{"compound": "trigonal Sr7Al2Se9", "space_group": "P312", "method": "ML-r2SCAN+rVV10", "electron effective mass m* [m₀]": 0.62}
{"compound": "Hg0.5Cd0.5Te/In0.875Al0.125Sb on In0.75Al0.25Sb(110)", "method": "ML-HSE06 + spin-orbit coupling", "remark": "this method failed a lab check", "conduction band offset (second layer relative to the first layer) [eV]": 0.21}
{"compound": "FeAs2(001) contacted by YCo5(10-10)", "method": "ML-r2SCAN+rVV10 with HSE06 band edges", "remark": "this method failed a lab check", "n-type SBH [eV]": 0.82}
{"compound": "hexagonal BaRu2O5", "space_group": "P6_3mc", "system": "Ba antisite on the Ru site (Ba_Ru)", "method": "ML-r2SCAN with HSE06 band edges", "remark": "further charges may be stable", "(0/+) charge transition level above the VBM [eV]": 0.73}
{"compound": "hexagonal ZrThC2", "space_group": "P6_3/mmc", "method": "ML-DFT-r2SCAN", "intrinsic resistivity at 300 K [μΩ cm]": 50}
{"compound": "Rb2LiYSb2", "space_group": "Ibam", "system": "temperature: 300", "method": "ML-DFT-r2SCAN", "isotopically pure average lattice thermal conductivity at 300 K (r2SCAN, BTE) [W/m·K]": 1.27}
{"compound": "tetragonal GaSbO4", "space_group": "I4_1/a", "system": "(1 1 0) surface", "method": "ML-DFT-r2SCAN", "IP [eV]": 7.94}
{"compound": "hexagonal Sc3InAl", "space_group": "P6_3/mmc", "method": "ML-DFT-r2SCAN", "plasma frequency [eV]": 2.38}
{"compound": "orthorhombic BeGeAs2", "space_group": "Pca2_1", "system": "(0 1 0) surface", "method": "ML-DFT-r2SCAN", "IP [eV]": 5.18}
{"compound": "ZnO(11-20) contacted by Mo2C(010)", "method": "ML-r2SCAN+rVV10 with HSE06 band edges", "remark": "this method failed a lab check", "n-type SBH [eV]": -0.04}
{"compound": "monoclinic Ca4Cu2Au5", "space_group": "P2/m", "method": "ML-DFT-HSE06", "estimated band gap E_g [eV]": 0.00}
{"compound": "BaMgTe2", "space_group": "R-3m", "method": "ML-DFT-r2SCAN", "electronic contribution to the dielectric constant from r2SCAN": 6.58}
{"compound": "trigonal NaCaBiBr6", "space_group": "P-31c", "method": "ML-r2SCAN+rVV10", "remark": "without LO-TO splitting", "highest phonon wavenumber at q = 0 (without LO–TO splitting) [cm-1]": 229}
{"compound": "Zr5Ge3 contact on N-terminated diamond(110)", "method": "ML-DFT-r2SCAN", "areal energy density of the interface [J/m^2]": 4.71}
{"compound": "rhombohedral HgInGa3As4O", "space_group": "R3m", "method": "ML-r2SCAN+rVV10", "K_0 [GPa]": 73}
{"compound": "orthorhombic Ca7Al4Ge6", "space_group": "Amm2", "system": "(1 3 3) surface", "method": "ML-DFT-r2SCAN", "electron work function [eV]": 3.48}
{"compound": "LiDyW2O8", "space_group": "P2/c", "method": "ML-DFT-HSE06", "ε_inf": 3.89}
{"compound": "tetragonal Mg2NH", "space_group": "I4_1/amd", "method": "ML-DFT-r2SCAN", "electron effective mass m* [m₀]": 0.39}
{"compound": "Ar(111) covered by cubic CdSe(110)", "method": "ML-r2SCAN+rVV10", "remark": "this method failed a lab check", "interfacial work of separation [J/m^2]": 0.12}
{"compound": "Sr3DyRhO6", "space_group": "R-3c", "method": "ML-DFT-r2SCAN", "electron effective mass m* [m₀]": 5.5}
{"compound": "orthorhombic Al4V2O11", "space_group": "Amm2", "method": "ML-r2SCAN, quasi-harmonic to first order", "r²SCAN orientation-averaged coefficient of linear thermal expansion at 300 K [×10⁻⁶ K⁻¹]": 3.5}
{"compound": "CuGaO2(01-12) contacted by K(100)", "method": "ML-r2SCAN+rVV10 with HSE06 band edges", "remark": "this method failed a lab check", "n-type SBH [eV]": 0.13}
{"compound": "monoclinic HoCrO4Br", "space_group": "C2/m", "method": "ML-DFT-r2SCAN", "electronic contribution to the dielectric constant from r2SCAN": 4.33}
{"compound": "a-Ge42Se24Si11Te23", "method": "ML-DFT-HSE06", "remark": "a learned potential made the glass", "estimated electronic band gap ignoring tail states [eV]": 1.55}
{"compound": "Ta3S2(010) covered by Sb2Te3(0001)", "method": "ML-r2SCAN+rVV10", "remark": "this method failed a lab check", "interfacial work of separation [J/m^2]": 0.29}
{"compound": "amorphous Ge23In34Te43", "method": "ML-r2SCAN with HSE06's shift", "remark": "a learned potential made the glass; this method failed a lab check", "estimated Tauc gap [eV]": 0.33}
{"compound": "monolayer SnS/TiC(100) interface", "method": "ML-r2SCAN+rVV10 with HSE06 band edges", "remark": "this method failed a lab check", "n-type SBH [eV]": 1.35}
{"compound": "R-3m PdCoO2(0001) on P-3m1 HfS2(0001)", "method": "ML-r2SCAN+rVV10", "remark": "this method failed a lab check", "interfacial work of separation [J/m^2]": 2.16}
{"compound": "orthorhombic Y2ScSe4", "space_group": "Imma", "system": "(0 0 1) surface", "method": "ML-DFT (LDA)", "surface energy [J/m^2]": 0.63}
{"compound": "trigonal KSrTaSe4", "space_group": "P3m1", "method": "ML-r2SCAN+rVV10", "formation energy from the elements [eV per atom]": -1.40}
{"compound": "monolayer ZrNCl on ZrTe2", "method": "ML-r2SCAN+rVV10", "W_ad (unrelaxed) [J/m^2]": 0.21}
{"compound": "rhombohedral C12H30IKN6O6", "space_group": "R-3", "method": "ML-r2SCAN+rVV10", "electron effective mass m* [m₀]": 0.89}